Estimated by a model fitted to DFT

- P63/mcm Y5Ge3(0001) on R-3m Ca2AsI(0001): ML-r²SCAN+rVV10 (remark: this method failed a lab check: work of separation) work of separation 0.61 J/m²
- Zr9S2 (001) deposited on Nb (110): ML-r²SCAN+rVV10 work of separation 3.74 J/m²
- R-3c Cr2O3(0001) on P-6m2 GaSe(0001): ML-r²SCAN+rVV10 work of separation 0.41 J/m²
- ScGe (111) deposited on Ir2P (110): ML-r²SCAN+rVV10 work of separation 3.01 J/m²